K₂Sc₂HfSe₆ (C2/m, No. 12) by ML-r2SCAN with spin–orbit coupling -> conduction spin splitting coefficient α 0.0000 eV Å
MoW2Se3O15 (P21212) by ML-r2SCAN with spin–orbit coupling -> conduction spin splitting coefficient α 0.1759 eV Å
ZnGa₂IBrCl₆ (P3̄m1, No. 164) by ML-r2SCAN with spin–orbit coupling -> conduction spin splitting coefficient α 0.0000 eV Å
ZnIn₂HgP₂S₂ (Amm2, No. 38) by ML-r2SCAN with spin–orbit coupling -> conduction spin splitting coefficient α 0.1428 eV Å
N₂₆H₂₂O₁₀ (P1̄, No. 2) by ML-r2SCAN with spin–orbit coupling -> conduction spin splitting coefficient α 0.0000 eV Å
LuTa3O9 (P21/m) by ML-r2SCAN with spin–orbit coupling -> conduction spin splitting coefficient α 0.0000 eV Å
Fr₃Ca₆Tl₂Ru₂Br₂₇ (P1̄, No. 2) by ML-r2SCAN with spin–orbit coupling -> conduction spin splitting coefficient α 0.0000 eV Å
Ba₂Y₂O₅ (Pnma, No. 62) by ML-r2SCAN with spin–orbit coupling -> conduction spin splitting coefficient α 0.0000 eV Å
LaNpN2Se (I4mm) by ML-r2SCAN with spin–orbit coupling -> conduction spin splitting coefficient α 0.3073 eV Å
Ra2Sb2O5 (Pnma) by ML-r2SCAN with spin–orbit coupling -> conduction spin splitting coefficient α 0.0000 eV Å
Y₇RhO₁₂ (R3̄, No. 148) by ML-r2SCAN with spin–orbit coupling -> conduction spin splitting coefficient α 0.0000 eV Å
KIBr₄ (I4/mcm, No. 140) by ML-r2SCAN with spin–orbit coupling -> conduction spin splitting coefficient α 0.0000 eV Å
NaLaBr₄ (C2/c, No. 15) by ML-r2SCAN with spin–orbit coupling -> conduction spin splitting coefficient α 0.0000 eV Å
GaSiH₁₉C₇BrN (P1̄, No. 2) by ML-r2SCAN with spin–orbit coupling -> conduction spin splitting coefficient α 0.0000 eV Å
Sr2PBr (R-3m) by ML-r2SCAN with spin–orbit coupling -> conduction spin splitting coefficient α 0.0000 eV Å
KRb2TaPo4 (I-42m) by ML-r2SCAN with spin–orbit coupling -> conduction spin splitting coefficient α 0.2079 eV Å
Fr₂PuO₅ (P4/mmm, No. 123) by ML-r2SCAN with spin–orbit coupling -> conduction spin splitting coefficient α 0.0000 eV Å
Ge6H14Cl4As2Pd (P-1) by ML-r2SCAN with spin–orbit coupling -> conduction spin splitting coefficient α 0.0000 eV Å
SnTiSe₃ (P2₁/c, No. 14) by ML-r2SCAN with spin–orbit coupling -> conduction spin splitting coefficient α 0.0000 eV Å
BiGaF6 (R-3) by ML-r2SCAN with spin–orbit coupling -> conduction spin splitting coefficient α 0.0000 eV Å
K4GeSiSe6 (P1) by ML-r2SCAN with spin–orbit coupling -> conduction spin splitting coefficient α 0.0641 eV Å
Ca5PbS6 (C2/m) by ML-r2SCAN with spin–orbit coupling -> conduction spin splitting coefficient α 0.0000 eV Å
TiAg₄Br₂F₆ (P1, No. 1) by ML-r2SCAN with spin–orbit coupling -> conduction spin splitting coefficient α 0.0696 eV Å
Cu₂Mn₃Cl₈ (C2/m, No. 12) by ML-r2SCAN with spin–orbit coupling -> conduction spin splitting coefficient α 0.0000 eV Å
YI₂Cl (C2/m, No. 12) by ML-r2SCAN with spin–orbit coupling -> conduction spin splitting coefficient α 0.0000 eV Å
Cs₁₂LuGa₃S₂O₁₀ (P1̄, No. 2) by ML-r2SCAN with spin–orbit coupling -> conduction spin splitting coefficient α 0.0000 eV Å
Ca3As2F (C2/c) by ML-r2SCAN with spin–orbit coupling -> conduction spin splitting coefficient α 0.0000 eV Å
Li4RuH6 (R-3c) by ML-r2SCAN with spin–orbit coupling -> conduction spin splitting coefficient α 0.0000 eV Å
Ca₂PaNb₂Tl₉S₁₄ (P1̄, No. 2) by ML-r2SCAN with spin–orbit coupling -> conduction spin splitting coefficient α 0.0000 eV Å
C₇H₄Cl₄O₃Zn (P2₁/c, No. 14) by ML-r2SCAN with spin–orbit coupling -> conduction spin splitting coefficient α 0.0000 eV Å
Si₅H₇Br₃N₂O (P2₁/c, No. 14) by ML-r2SCAN with spin–orbit coupling -> conduction spin splitting coefficient α 0.0000 eV Å
C17H14ClFN2O (P-1) by ML-r2SCAN with spin–orbit coupling -> conduction spin splitting coefficient α 0.0000 eV Å